Estimates, from a fitted model

Columns: ML-estimated highest zone-center phonon frequency [cm-1]; ML-estimated polycrystalline shear modulus [GPa]; ML-estimated bulk modulus [GPa]; ML-estimated total thermal conductivity [W/(m K)]; ML-estimated linear thermal expansion coefficient [10⁻⁶/K]
AlVO4: 1000 68 120 4.45 6.9
Ho2Pb2O7: 680 75 170 1.58 9.8
In0.06Ga0.94N: 700 109 190 42.9 4.1
HoBiAu: 150 34.2 80 1.75 12.4
CsPdSb2: 220 10.8 23 3.43 24.1
NbMnO3 (No. 62): 710 71 170 3.24 8.7
K4Na3Al3Zn6S14: 480 17.5 36 1.17 18.3
CaGe2(CoO4)2: 850 41.8 100 2.85 7.6